ML estimates (not calculations):

When a-Ba-Y-O (cation ratio Ba:Y = 60:40) is calculated with ML-r²SCAN+rVV10 (remark: a learned potential made the glass), the mass density is 5.26 g cm⁻³.
When a-(Al<sub>0.5</sub>In<sub>0.5</sub>)<sub>2</sub>O<sub>3</sub> is calculated with ML-r²SCAN+rVV10 (remark: a learned potential made the glass), the mass density is 5.17 g cm⁻³.
We ran ML-r²SCAN+rVV10 on amorphous Ni53In34Ge13 oxide (remark: a learned potential made the glass) and found that its mass density is 6.03 g cm⁻³.
We ran ML-r²SCAN+rVV10 on amorphous Ni56Na22B22 oxynitride with 48% N (remark: a learned potential made the glass) and found that its mass density is 3.99 g cm⁻³.
When amorphous La45N31In24 oxynitride with 12% N is calculated with ML-r²SCAN+rVV10 (remark: a learned potential made the glass), the mass density is 5.87 g cm⁻³.
When a-S-Se-Sn (12 at.% Se and 9 at.% Sn, balance S) is calculated with ML-r²SCAN+rVV10 (remark: a learned potential made the glass), the mass density is 2.71 g cm⁻³.
We ran ML-DFT-r2SCAN on Zr-Zn-Co metallic glass (34 at.% Zn and 6 at.% Co, balance Zr) (remark: a learned potential made the glass) and found that its mass density is 6.93 g cm⁻³.
We ran ML-r²SCAN+rVV10 on a-Si-Sr-Y-O (cation ratio Si:Sr:Y = 60:34:6) (remark: a learned potential made the glass) and found that its mass density is 3.38 g cm⁻³.
When Co-Fe-B-Cu metallic glass (17 at.% Fe, 16 at.% B and 8 at.% Cu, balance Co) is calculated with ML-DFT-r2SCAN (remark: a learned potential made the glass), the mass density is 8.26 g cm⁻³.
When a-Se-Te-As (29 at.% Te and 7 at.% As, balance Se) is calculated with ML-r²SCAN+rVV10 (remark: a learned potential made the glass), the mass density is 4.80 g cm⁻³.
When a-Sc-Al-Nb-O (cation ratio Sc:Al:Nb = 40:34:26) is calculated with ML-r²SCAN+rVV10 (remark: a learned potential made the glass), the mass density is 3.99 g cm⁻³.
When amorphous La–Zr–Al–O–N (20.5 at.% La, 11.5 at.% Zr, 9 at.% Al, 43.1 at.% O and 16 at.% N) is calculated with ML-r²SCAN+rVV10 (remark: a learned potential made the glass), the mass density is 5.51 g cm⁻³.
We ran ML-r²SCAN+rVV10 on a-La<sub>20.6</sub>Hf<sub>12.6</sub>Y<sub>8.8</sub>O<sub>34.7</sub>N<sub>23.2</sub> (remark: a learned potential made the glass) and found that its mass density is 6.89 g cm⁻³.
We ran ML-r²SCAN+rVV10 on amorphous Zr95Ge5 oxide (remark: a learned potential made the glass) and found that its mass density is 5.48 g cm⁻³.
When amorphous Hf57Ta26La17 oxide is calculated with ML-r²SCAN+rVV10 (remark: a learned potential made the glass), the mass density is 8.52 g cm⁻³.
We ran ML-r²SCAN+rVV10 on a-Hf-Zr-Ta-O (cation ratio Hf:Zr:Ta = 62:30:8) (remark: a learned potential made the glass) and found that its mass density is 8.22 g cm⁻³.